These calculated values have been blurred a little, so none is exact

sapphire (Al2O3), N on the O site beside Ca replacing an Al atom by approximate HSE06 => (0/-1) level measured from the valence band maximum 1.88 eV
Hf0.5Zr0.5O2 in hafnia's polar orthorhombic form, with Hf and Zr in alternate (001) planes, N in place of one O atom by approximate HSE06 => thermodynamic +3/+2 level above the valence band 2.02 eV
m-HfO2, nearest-neighbor pair of an extra, interstitial lithium atom and indium in place of one hafnium atom by approximate HSE06 (remark: some electrons of In_Hf–Li_i(-2) may be the host's own) => position of the 0/-2 level above the VBM 5.41 eV
m-ZrO2, Hf on the Zr site paired with the Zr vacancy by approximate HSE06 (remark: the host may rearrange around Hf_Zr–v_Zr(-1); Hf_Zr–v_Zr can rearrange into a lower defect) => -1/-4 charge-state transition energy above the VBM 2.17 eV